Machine-learning estimates, not calculations

ML-r²SCAN+rVV10 run on Pm-3m CuAu3(111) on Fm-3m ThSe(100) finished: work of separation = 2.08 J/m²
ML-r²SCAN+rVV10 run on Fm-3m Ir2P(100) on Pm-3m LaMg(100) finished: work of separation = 4.43 J/m²
ML-r²SCAN+rVV10 run on P4/mmm MnGa(001) on Cmcm DyCl3(001) (remark: this method failed a lab check: work of separation) finished: work of separation = 0.78 J/m²
ML-r²SCAN+rVV10 run on HoNiSb(110) with a Cr₂AlC(10-10) overlayer (remark: this method failed a lab check: work of separation) finished: work of separation = 1.88 J/m²